Rough figures, taken from calculations and perturbed at random.

Entry for a pair made of S replacing O and S replacing O (S_{O}–S_{O}) in alpha-quartz SiO₂: approximate r²SCAN trap level E_t − E_v (1+/0) = about 1.69 eV.
With approximate HSE06, the trap depth E_c − E_t (4+/3+) for Cl on C's site next to P on Si's site in 4H-SiC (P63mc) (remark: Cl_C–P_Si(+4) may not be converged) is 2.68 eV.
Based on approximate r²SCAN, the barrier to long-range migration in three dimensions for K diffusing interstitially in fluorite-type CaF₂ (Fm3̄m, charge state +1) is estimated at about 2.2 eV.
Next is a NbPt electrode on amorphous HfO₂ (remark: a learned potential made the glass), where approximate r²SCAN puts the unrelaxed work of separation at about 3.0 J/m^2.
Approximate HSE06 binding energy of the complex (positive means attraction) for Fermi level at the conduction band minimum for a pair made of a N substitutional and a N substitutional (N_{Ge}–N_{Ge}) in Ge: 1.30 eV.
For a system consisting of a substitutional Pb impurity (Ge or Si site) at the Ge-on-Si(110) interface (areal density 1.59 × 10¹⁴ cm⁻²), the approximate r²SCAN partitioning energy (bulk Ge minus bulk Si) is about -0.15 eV.
The approximate HSE06 binding energy of the complex (positive means attraction) for Ga_{Al}⁰ + Si_{Al}¹⁻ ⇌ (Ga_{Al}-Si_{Al})¹⁻ for Ga on Al's site next to Si on Al's site in wurtzite AlN (P63mc) is 0.3 eV.
[approximate r2SCAN+rVV10] The W_sep for trigonal CaI₂ (0001) deposited on rhombohedral InSe (0001) is about 0.14 J/m^2.
Going by approximate HSE06, the metastable trap depth E_c − E_t (3+/2+) for a pair made of C replacing O and N replacing O (C_{O}–N_{O}) in o-HfO₂ (Pca2₁) should be 2.8 eV.
